| Crystal | Symmetry | Theory | Result |
|---|---|---|---|
| ThTe3 | Cmcm | ML-r²SCAN+rVV10 | ρ0λ product 26.4 ×10⁻¹⁶ Ω m² |
| Ca₂EuSbCl₃ | No. 5 | ML-hybrid DFT (HSE06) | predicted minimum direct band gap 1.73 eV |
| Ba₄La₆Ga₉Pd | No. 71 | ML-DFT (r2SCAN) | interband imaginary permittivity ε″ at 1.25 eV 30.9 |
| BaY₃Pt₈ | No. 160 | ML-DFT (r2SCAN) | interband imaginary permittivity ε″ at 1 eV 38.7 |